According to ML-GW (G0W0 from r²SCAN), orthorhombic Li₃Cu₂Al₅S₁₀ [Pna2₁] has an estimated energy band gap of 3.8 eV. At the ML-HSE06 + SOC level, the InₓGa₁₋ₓAs (x = 0.1875)/ZnSe heterojunction, (001) orientation, at the in-plane lattice constant of AlAs₀.₄₃₇₅P₀.₅₆₂₅ (remark: this method failed a lab check) shows a valence band offset Ev(first layer) − Ev(second layer) of 1.0 eV. At the ML-r2SCAN level, monoclinic zinc metavanadate (ZnV₂O₆) [C2/c] shows an average electron effective mass of 4 m0. According to ML-r²SCAN+rVV10, Sc3Ge3Te7Pd5 [C2/m] has a K0 of 67 GPa. At the ML-r²SCAN and r²SCAN+rVV10 level, trigonal SnMo₂O₈ [P3̄m1] shows an ε(0) of 7. At the ML-r2SCAN level, orthorhombic AcTiPO₂ [Cmcm] shows an estimated energy band gap of 0.0 eV. At the ML-r²SCAN+rVV10 level, the (10-1) surface of LiSr2GaS4 [P21/m] (from the bulk band edges) shows an E_vac − E_VBM of 4.5 eV. At the ML-r²SCAN on a learned potential's paths level, phosphorus vacancy migration in orthorhombic NiPSe [Pbca] (path: the easiest) shows a diffusion energy barrier of 1.2 eV. According to an ML model of a learned potential, amorphous Si76Y13Mg11 oxide has a mass density of 2.6 g/cm3. At the ML-r²SCAN+rVV10 level, tetragonal Pr₂O₂Te(101) grown on orthorhombic Tl₂BeF₄(100) (remark: this method failed a lab check) shows an interfacial work of separation of 0.9 J m-2. At the ML-HSEsol level, orthorhombic RbCaICl₄ [Pna2₁] shows an estimated energy band gap of 3.5 eV. At the ML-r2SCAN level, crystalline Hf₃WC₄ on a-Al₂O₃, interfacial oxygen 4.5 nm⁻² (remark: a learned potential made the glass) shows an unrelaxed Wad of 2.7 J m-2. According to ML-r2SCAN, a dilute Zn solute in Nb [Im-3m] has a heat of solution ΔH_sol from the pure element of -0.1 eV. At the ML-r2SCAN level, Ru₃Ti on a-Al₂O₃ (remark: a learned potential made the glass; this method failed a lab check) shows a Φm,eff of 4.3 eV. According to an ML model of a learned potential, glassy Ga–Se–S (10 at.% Ga, 86 at.% Se and 4 at.% S) has a mass density of 4.1 g/cm3. According to ML-r²SCAN+rVV10 with HSE06 band edges, the Mg(101̄0)/ML HfS₂ junction (remark: this method failed a lab check) has a barrier height ΦBn of 0.2 eV. At the ML-r2SCAN level, a (103) slab of tetragonal ZrCuPd₆ [P4/mmm] shows a H adsorption energy (r2SCAN) of -0.7 eV. According to ML-r²SCAN with HSE06 band edges, CdS(0001) contacted by LaCo₅ (remark: this method failed a lab check) has a barrier height ΦBn of -0.4 eV. According to ML-r²SCAN+D3, glassy Sn–As–S (7 at.% Sn, 21 at.% As and 72 at.% S) (remark: a learned potential made the glass) has an estimated Eg excluding tail states of 1.9 eV. According to ML-r²SCAN+rVV10, Ga and In on each other's sites in InGa3As4 [P-43m] (charge: 0) has a site-exchange energy for two neighboring atoms of -0.1 eV. At the ML-r2SCAN level, triclinic SiTcGeO₆ [P1̄] shows a K0 of 260 GPa. At the ML-r²SCAN+rVV10 with HSE06 band edges level, N on S's site in PtS2 [R-3m] (in the growth that favours it most) (remark: further charges may be stable) shows a formation energy with the Fermi level at midgap of 3.8 eV. At the ML-r²SCAN+rVV10 level, the (001) surface of YSc2ZrAs4 [P2/m] shows an E_vac − EF of 3.3 eV. At the ML-HSE06 level, tetragonal Rb₈ZrTe₇H₈O₂₄ [I4̄2d] shows an estimated energy band gap of 4.6 eV. According to ML-HSE06 + SOC, the In₀.₅Al₀.₁₈₇₅Ga₀.₃₁₂₅As/AlₓGa₁₋ₓP (x = 0.9375) heterojunction, (001) orientation, at the in-plane lattice constant of GaAs (remark: this method failed a lab check) has a valence band offset Ev(first layer) − Ev(second layer) of 0.9 eV. According to ML-r2SCAN, glassy LaNbOx (La:Nb = 68:32) (remark: a learned potential made the glass) has an ε(0) of 24. At the ML-r2SCAN level, a neutral oxygen vacancy in orthorhombic BaBiO(InO₃) [Pnma] (O-rich limit) shows an energy of formation of 3.7 eV. According to ML-r²SCAN+rVV10, monoclinic C₇H₁₀N₄Zn₂ [Cc] has a valence-band hole effective mass of 7 m0. According to ML-r²SCAN+rVV10 with HSE06 band edges, cubic RhSi(100) deposited on orthorhombic La₃TaO₇(001), coincidence cell 2 (remark: this method failed a lab check) has a barrier height ΦBn of 1.9 eV. According to ML-r²SCAN+rVV10, tetragonal InGaP₂(001) [zincblende (100)] grown on orthorhombic CaH₂(001) (remark: this method failed a lab check) has an interfacial work of separation of 1.2 J m-2. According to ML-r²SCAN with HSE06's shift, glassy Ga–S (66 at.% Ga and 34 at.% S) (remark: a learned potential made the glass; this method failed a lab check) has an estimated optical band gap (Tauc) of 1.0 eV. At the ML-HSE06 level, oxygen-site fluorine in monoclinic CaZn₃O₄ [Cm] (remark: further charges may be stable) shows a (+1/0) charge transition level above the VBM of 3.0 eV.